Q: What does ML-r2SCAN+rVV10 with HSE06 band edges give for Fd-3m Mg2GeO4(111) on I-42d ZnSnP2(101)?
A: The valence offset (film less substrate) is -3.26 eV.

Task: estimate the ML-r2SCAN+rVV10 with HSE06 band edges result for the C2/m MgMoO4 (110)/P213 RuSi (110) interface.
Answer: valence offset (film less substrate) -3.67 eV

Task: estimate the ML-r2SCAN+rVV10 with HSE06 band edges result for the I4/mmm Ba2PbO4 (001)/Pnma CaTiO3 (001) interface.
Answer: valence offset (film less substrate) 0.40 eV

Task: estimate the ML-r2SCAN+rVV10 with HSE06 band edges result for Fm-3m MgSe(100) on P4/nmm PrOI(001) (remark: 4f levels left out).
Answer: valence offset (film less substrate) 1.61 eV

Task: estimate the ML-r2SCAN+rVV10 with HSE06 band edges result for the P63/mmc BN (0001)/Pnma MoO3 (100) interface.
Answer: valence offset (film less substrate) 2.32 eV

Task: estimate the ML-r2SCAN+rVV10 with HSE06 band edges result for P-3m1 CaMg2Bi2(0001) on Fm-3m SrTe(100).
Answer: valence offset (film less substrate) 1.82 eV

Q: What does ML-r2SCAN+rVV10 with HSE06 band edges give for the R-3m NaInSe2 (10-14)/I-42d CdSnP2 (110) interface?
A: The valence offset (film less substrate) is -0.91 eV.

Q: What does ML-r2SCAN+rVV10 with HSE06 band edges give for the P-3m1 Er2O2Se (0001)/Fm-3m Mg2Si (111) interface (remark: 4f levels left out)?
A: The valence offset (film less substrate) is -1.96 eV.

Task: estimate the ML-r2SCAN+rVV10 with HSE06 band edges result for the F-43m AlAs (100)/R-3m LiCoO2 (0001) interface, coincidence cell 2.
Answer: valence offset (film less substrate) 2.38 eV

Task: estimate the ML-r2SCAN+rVV10 with HSE06 band edges result for the P21/c La2SiO5 (10-1)/P3121 AlPO4 (10-10) interface, coincidence cell 2.
Answer: valence offset (film less substrate) 3.11 eV

Task: estimate the ML-r2SCAN+rVV10 with HSE06 band edges result for the Pnma NdRhO3 (100)/I4/mmm K2HgO2 (001) interface, coincidence cell 2 (remark: 4f levels left out).
Answer: valence offset (film less substrate) 0.95 eV

Task: estimate the ML-r2SCAN+rVV10 with HSE06 band edges result for Fd-3m Gd2Sn2O7(110) on P4mm BaTiO3(110) (remark: 4f levels left out).
Answer: valence offset (film less substrate) -0.49 eV

Q: What does ML-r2SCAN+rVV10 with HSE06 band edges give for the R-3m GeSb2Te4 (0001)/Fd-3m Si (110) interface?
A: The valence offset (film less substrate) is 0.47 eV.

Task: estimate the ML-r2SCAN+rVV10 with HSE06 band edges result for P-3m1 La2O2S(0001) on Fm-3m SrO(100).
Answer: valence offset (film less substrate) 0.25 eV

Task: estimate the ML-r2SCAN+rVV10 with HSE06 band edges result for the R-3m Ba3V2O8 (01-12)/R-3m RbLuSe2 (10-14) interface.
Answer: valence offset (film less substrate) -3.14 eV

Task: estimate the ML-r2SCAN+rVV10 with HSE06 band edges result for the P-4m2 InGaAs2 (100) [zincblende (110)]/Pa-3 MgSe2 (100) interface.
Answer: valence offset (film less substrate) 0.82 eV

Task: estimate the ML-r2SCAN+rVV10 with HSE06 band edges result for P-3m1 BaMg2Sb2(0001) on Cmce Ba2PdF6(100).
Answer: valence offset (film less substrate) 2.97 eV

Q: What does ML-r2SCAN+rVV10 with HSE06 band edges give for the R-3m RbErO2 (10-14)/Fd-3m Ge (110) interface, coincidence cell 3 (remark: 4f levels left out)?
A: The valence offset (film less substrate) is -2.61 eV.

Task: estimate the ML-r2SCAN+rVV10 with HSE06 band edges result for the Fd-3m ZnGa2O4 (100)/R-3m CaCN2 (01-12) interface.
Answer: valence offset (film less substrate) -2.13 eV

Q: What does ML-r2SCAN+rVV10 with HSE06 band edges give for the I-42d AgGaS2 (101)/Pnnm RuSb2 (101) interface?
A: The valence offset (film less substrate) is -1.05 eV.

Q: What does ML-r2SCAN+rVV10 with HSE06 band edges give for the I-42d CuGaS2 (110)/P41212 SiO2 (100) interface?
A: The valence offset (film less substrate) is 3.08 eV.

Task: estimate the ML-r2SCAN+rVV10 with HSE06 band edges result for the Fddd SrN6 (011)/P63/mmc AgAlO2 (10-10) interface.
Answer: valence offset (film less substrate) -0.60 eV

Q: What does ML-r2SCAN+rVV10 with HSE06 band edges give for the F-43m BP (100)/Pm-3m Mg3NF3 (100) interface?
A: The valence offset (film less substrate) is 2.88 eV.

Task: estimate the ML-r2SCAN+rVV10 with HSE06 band edges result for the R-3m LiCoO2 (10-14)/Pbcn BiVO4 (010) interface.
Answer: valence offset (film less substrate) 1.05 eV

Q: What does ML-r2SCAN+rVV10 with HSE06 band edges give for R-3m RbTbS2(10-11) on F-43m ScNiBi(100) (remark: 4f levels left out)?
A: The valence offset (film less substrate) is -2.97 eV.

Task: estimate the ML-r2SCAN+rVV10 with HSE06 band edges result for the R-3m LiCoO2 (10-14)/I-42m Cu2ZnGeSe4 (001) interface.
Answer: valence offset (film less substrate) -1.63 eV

Task: estimate the ML-r2SCAN+rVV10 with HSE06 band edges result for the I4/mmm Ba2PbO4 (001)/P3221 SiO2 (01-11) interface.
Answer: valence offset (film less substrate) 1.63 eV

Q: What does ML-r2SCAN+rVV10 with HSE06 band edges give for the Fm-3m Ar (110)/C2/m AlNbO4 (001) interface?
A: The valence offset (film less substrate) is -2.78 eV.

Task: estimate the ML-r2SCAN+rVV10 with HSE06 band edges result for the Fm-3m BaF2 (111)/P42/mnm TiO2 (100) interface.
Answer: valence offset (film less substrate) -2.23 eV

Q: What does ML-r2SCAN+rVV10 with HSE06 band edges give for the P42/nmc HfO2 (001)/R-3m Cs2O (0001) interface?
A: The valence offset (film less substrate) is -5.21 eV.

Task: estimate the ML-r2SCAN+rVV10 with HSE06 band edges result for the R3m MoS2 (0001)/F-43m AgI (111)B interface.
Answer: valence offset (film less substrate) -0.17 eV

Q: What does ML-r2SCAN+rVV10 with HSE06 band edges give for P-3m1 BaMg2P2(10-11) on Pmn21 Cu2CdSiSe4(010)?
A: The valence offset (film less substrate) is 0.70 eV.